At the ML-r2SCAN meta-GGA level, Y2MgPdO6 [P21/c, #14] (at 300 K) shows a lattice thermal diffusivity αL of 2.19 mm²/s. At the ML-r2SCAN+rVV10 level, LaCoS3 [Pnma, #62] (at 300 K) shows a volumetric heat capacity at constant volume of 2.03 MJ/(m³ K). At the ML-r2SCAN meta-GGA level, Ru2PdAu3 [Cmmm, #65] shows a d ln μ/d ln V of the magnetic moment μ of 3.67. At the ML-r2SCAN meta-GGA level, SmMoC2 [Pnma, #62] shows an average interband contribution to Im(ε) in the 800–2500 nm range of 27.3.